Estimated by a model fitted to DFT

| Formula | Theory | Remark | W_sep [J/m2] |
|---|---|---|---|
| P4/mbm Hf3Si2(100) on Pnma PtSi(011) | estimated r2SCAN+rVV10 | - | 3.55 |
| Pm-3m Ba3SnO(100) on P4/mmm MnPt(001) | estimated r2SCAN+rVV10 | - | 1.92 |
| V₂C (110) [Pbcn] deposited on GaF₃ (101̄4) [R3̄c] | estimated r2SCAN+rVV10 | this method failed a lab check: work of separation | 3.01 |
| Ta₂B (211) [I4/mcm] deposited on NiS (112̄0) [R3m] | estimated r2SCAN+rVV10 | - | 3.4 |
| PdCoO₂ (0001) [R3̄m] deposited on Ho (0001) [P6₃/mmc] | estimated r2SCAN+rVV10 | - | 6.14 |
| Cmcm CaSO4(001) on I41/amd CaCrO4(100) | estimated r2SCAN+rVV10 | - | 0.51 |
| La (111) bonded to tugarinovite-type MoO₂ (1̄01) | estimated r2SCAN+rVV10 | this method has passed no lab check, and failed one on pairs that react | 3.22 |
| W (110) bonded to Ta-ended CuAl2-type Ta₂B (001) | estimated r2SCAN+rVV10 | this method has passed no lab check, and failed one on pairs that react | 5.88 |
| Mo₃B₂ (100) [P4/mbm] deposited on Ag₃Sn (001) [Pmmn] | estimated r2SCAN+rVV10 | - | 2.75 |
| TaMoN (001) [P4/nmm] deposited on VP (101̄0) [P6₃/mmc] | estimated r2SCAN+rVV10 | - | 1.48 |
| HoS (100) [Fm3̄m] deposited on TiW (100) [Fd3̄m] [bcc (100)] | estimated r2SCAN+rVV10 | - | 2.15 |
| HgIn (112̄0) [R3̄m] deposited on HgCdO₂ (100) [C2/m] | estimated r2SCAN+rVV10 | this method failed a lab check: work of separation | 0.88 |
| Nb (110) bonded to Si-ended 312 MAX-type Ti₃SiC₂ (0001) | estimated r2SCAN+rVV10 | this method has passed no lab check, and failed one on pairs that react | 4.74 |
| Fd-3m YRh2(100) on P-43m Cu3VSe4(100) | estimated r2SCAN+rVV10 | this method failed a lab check: work of separation | 1.9 |
| P4/mbm V3B2(110) on P63/mmc Hf(10-11) | estimated r2SCAN+rVV10 | - | 4.95 |
| Ni₃N (112̄1) [P6₃22] deposited on Y₂BiO₂ (101) [I4/mmm] | estimated r2SCAN+rVV10 | - | 1.64 |
| PdGe (111) [Pnma] deposited on NbN (101̄0) [P6̄m2] | estimated r2SCAN+rVV10 | - | 1.43 |
| FePt (001) [P4/mmm] deposited on HoMg (100) [Pm3̄m] | estimated r2SCAN+rVV10 | - | 4.02 |
| Ta₂Se (001) [P4/nmm] deposited on HfZrO₄ (110) [P1̄] [baddeleyite (110)] | estimated r2SCAN+rVV10 | this method failed a lab check: work of separation | 0.48 |
| Pm-3m FeRh(110) on Im-3m Nb(110) | estimated r2SCAN+rVV10 | - | 4.15 |
| Ca (111) bonded to Ta-ended TaN (101̄2) (tungsten carbide type) | estimated r2SCAN+rVV10 | this method has passed no lab check, and failed one on pairs that react | 2.11 |
| NbN (101̄0) [P6̄m2] deposited on TiO₂ (110) [P4₂/mnm] | estimated r2SCAN+rVV10 | this method failed a lab check: work of separation | 0.83 |
| AuSn (101̄0) [P6₃/mmc] deposited on MgB₄ (001) [Pnma] | estimated r2SCAN+rVV10 | this method failed a lab check: work of separation | 1.85 |
| ErAs (100) [Fm3̄m] deposited on CsH (100) [Fm3̄m] | estimated r2SCAN+rVV10 | this method failed a lab check: work of separation | 0.38 |
| C (0001) [P6₃/mmc] deposited on GaSb (111)A [F4̄3m] | estimated r2SCAN+rVV10 | this method failed a lab check: work of separation | 0.27 |
| Re (101̄0) [P6₃/mmc] deposited on BAsO₄ (100) [I4̄] | estimated r2SCAN+rVV10 | this method failed a lab check: work of separation | 2.28 |
| LaRh₂ (110) [Fd3̄m] deposited on Mg (0001) [P6₃/mmc] | estimated r2SCAN+rVV10 | - | 2.47 |
| Cu (100) [Fm3̄m] deposited on YNiSb (110) [F4̄3m] | estimated r2SCAN+rVV10 | this method failed a lab check: work of separation | 2.44 |
| Cmcm ZrSi2(001) on Fm-3m YH2(111) | estimated r2SCAN+rVV10 | - | 1.84 |
| Sr₂Ge (001) [Pnma] deposited on SrCaGe (001) [Pnma] | estimated r2SCAN+rVV10 | - | 1.44 |
| TiSi₂ (001) [Fddd] deposited on Y₅Si₃ (0001) [P6₃/mcm] | estimated r2SCAN+rVV10 | - | 2.76 |
| P3121 AlPO4(0001) on I4/mmm Sr4As2O(101) | estimated r2SCAN+rVV10 | - | 2 |